Machine-learning estimates, not calculations

Calculations on the CaGeN$_2$(110) (I$\bar{4}$2d)/HfSe$_3$(001) (P2$_1$/m) interface with estimated r2SCAN+rVV10 yield a work of separation of 0.38 J/m².
With estimated r2SCAN+rVV10, we obtain for the Fe$_3$O$_4$(100) (Fd$\bar{3}$m)/Ti$_3$AlN(100) (Pm$\bar{3}$m) interface a work of separation of 4 J/m².
With estimated r2SCAN+rVV10, we obtain for the PtSe$_2$(0001) (P$\bar{3}$m1)/SnSe(100) (Pnma) interface (remark: this method failed a lab check: work of separation) a work of separation of 0.38 J/m².
Calculations on the HfGe$_2$(010) (Cmcm)/YRh$_2$(100) (Fd$\bar{3}$m) interface with estimated r2SCAN+rVV10 yield a work of separation of 3.64 J/m².